Machine-learning estimates, not calculations

We ran ML-estimated DFT-HSE06 on Fe on Hf's site next to interstitial C in monoclinic HfO2 in P21/c and found that its binding energy (positive if they attract) (Fe_Hf(-2) + C_i(+4) → Fe_Hf–C_i(+2)) is 3.72 eV.
We ran ML-predicted DFT-HSE06 on O on Si's site next to Pd on C's site in 3C-SiC in F-43m and found that its binding energy (positive if they attract) (O_Si(0) + Pd_C(0) → O_Si–Pd_C(0)) is 3.49 eV.
When a vacancy of O next to a vacancy of O in monoclinic ZrO2 in P21/c is calculated with ML-predicted DFT-HSE06, the binding energy (positive if they attract) (v_O(-1) + v_O(-1) → v_O–v_O(-2)) is 0.21 eV.
When a K_i-N_O pair in theta-aluminum(III) oxide in No. 12 is calculated with surrogate DFT-HSE06, the binding energy (positive if they attract) (N_O(+1) + K_i(+1) → N_O–K_i(+2)) is -0.43 eV.